Estimates, from a fitted model

For each compound: ML-estimated band gap energy [eV]; ML-estimated Debye temperature [K]; ML-estimated atomic volume [Å³]; ML-estimated energy of formation [eV/atom]
Pb3PSe4Br (P6_3mc, No. 186) | 1.57 144 28 -0.45
WZn3O6 | 3.44 388 11.2 -1.9
Zn2SiSe4 (I-4, No. 82) | 2.98 258 23 -0.76
Ba2Sm0.75Tb0.25InTe5 | 1.31 169 36 -1.5
C9H7I0.9Br0.1N2O | 2.07 232 11.9 0.00
Ge0.7Si0.3O2 | 5.87 437 12.9 -2.3
ErAs2BiO8 (I4_1/amd, No. 141) | 3.83 371 13.5 -2.0
Ag3CdSb3S7 (Fm-3m, No. 225) | 1.71 186 23 -0.30
V2SiTe4 | 0.26 210 25 -0.44
W2K2Se2O11 | 3.75 266 15.4 -1.8
SmHS | 2.22 369 16.3 -1.7
Na3TaS4 | 3.08 215 23 -1.3
KCu3Sn2O6 (C2/c) | 2.12 334 14.4 -1.4
CuLaBaS3 | 2.38 263 24 -2.0
Ag3B6BrO10 (Pnma) | 3.76 421 11.6 -2.0
Ni(CO)2 | 2.62 398 12.7 -0.66
Cu0.3864Ag0.0336Bi2Se3 | 0.64 159 27 -0.32
In2Ba4Se2S5 | 2.61 216 28 -1.8
CaTi0.96S0.04O3 | 3.29 630 11.2 -3.4
Mo3PrLiO8 (P3m1, No. 156) | 1.45 463 11.7 -2.5
Bi2Te2.03S0.97 | 0.26 171 31 -0.22
Cu1.72Zn0.96Pd0.2Sn0.99Se4 (I-4) | 0.98 244 23 -0.48
Nb4Cu2O11 | 1.90 412 11.9 -2.4
Hf0.46Ti0.54Se2 | 0.28 210 23 -1.3
FeAlCaO3F2 | 2.69 556 11.6 -3.1
Sn2S0.25Se4.75As2 (P21) | 1.21 191 26 -0.31
Ba3Tl2Cd3Se7 | 1.98 170 30 -1.3
CuGa0.88In0.12Se2 | 1.58 257 22 -0.57
InSeCl | 2.71 168 27 -1.0
PbTb2CrF2 | 0.30 246 19.4 -2.2
ZnSb0.6Bi0.4 | 0.38 194 26 -0.06
KHo1.8Y0.2CuSe4 | 1.67 226 25 -1.7